ML-r²SCAN gives Ca10Ga2Co5Cu3 [R3m] a plasma frequency of 1.97 eV.
ML-r2SCAN+U gives CaGd9Mg9CrO11 [P4/mmm] a plasma frequency of 2.33 eV.
ML-r2SCAN+rVV10 gives Cu2Se3 [P2/m] a plasma frequency of 3.39 eV.
ML-r²SCAN gives CaMnRh2Al2 [P-3m1] a plasma frequency of 3.86 eV.
ML-r²SCAN predicts that Hf2ZrNi6P6 [P2/c] has a plasma frequency of 2.23 eV.
ML-r²SCAN gives La18Mn2Ru4Au9 [C2/c] a plasma frequency of 1.58 eV.
ML-r2SCAN+rVV10 gives VMo2Se6 [P21] a plasma frequency of 0.90 eV.
ML-r²SCAN gives CrCoAs2 [Pmn21] a plasma frequency of 3.15 eV.
ML-r²SCAN gives Y2Cu2Cd [P4/mbm] a plasma energy in r2SCAN of 4.13 eV.
ML-r²SCAN gives Ba2Zn3Ga2Ge2Au [P4/nmm] a plasma frequency of 4.36 eV.
ML-r²SCAN predicts that Ti6AuSi2 [P-62m] has a plasma frequency of 2.63 eV.
ML-r²SCAN predicts that Ba5Ir6 [Cmmm] has a plasma frequency of 2.53 eV.
ML-r²SCAN gives NiGeAs4 [P21/c] a plasma frequency of 2.78 eV.
ML-r²SCAN gives SrAs2Al9 [I41/amd] a plasma frequency of 4.42 eV.
ML-r²SCAN predicts that Zr7Tc14Te8Ir3W7 [C2] has a plasma frequency of 1.78 eV.
ML-r²SCAN gives CaTa2B4 [C2/m] a plasma frequency of 3.70 eV.
ML-r²SCAN predicts that SrAg2Au4 [I-4m2] has a plasma frequency of 4.86 eV.
ML-r²SCAN predicts that LuPu3Hf3Ni8Sn [Cmm2] has a plasma frequency of 1.69 eV.
ML-r²SCAN predicts that BaCuSn3 [I4mm] has a plasma frequency of 4.74 eV.
ML-r²SCAN predicts that Zr3Sn2B4 [P-3m1] has a plasma frequency of 4.00 eV.
ML-r²SCAN predicts that Zr6LaCu [Pm-3] has a plasma frequency of 3.36 eV.
ML-r²SCAN gives C15 uranium dialuminide a plasma frequency of 3.03 eV.
ML-r²SCAN gives Ba2PtGe [P21/m] a plasma frequency of 1.39 eV.
ML-r²SCAN gives Fe14ZnGa [Cmmm] a plasma frequency of 4.92 eV.
ML-r²SCAN predicts that Ge4Mo3N9 [R3m] has a plasma frequency of 1.79 eV.
ML-r²SCAN predicts that CeCuMo2Br2Cl12 [P-3] has a plasma frequency of 0.54 eV.
ML-r²SCAN predicts that Sm8Pd7InSb16 [I-4m2] has a plasma frequency of 3.05 eV.
ML-r²SCAN gives Mn17Co10SnSi8 [I-4m2] a plasma frequency of 2.11 eV.
ML-r²SCAN gives Rh2CdGe [P4/mmm] a plasma frequency of 5.02 eV.
ML-r²SCAN gives Hf4SnSb8As [Aea2] a plasma frequency of 3.26 eV.
ML-r²SCAN gives MgCo3Ga2 [P4/mmm] a plasma frequency of 3.35 eV.
ML-r²SCAN gives Hf2Ti3Nb3Fe3 [R32] a plasma frequency of 2.86 eV.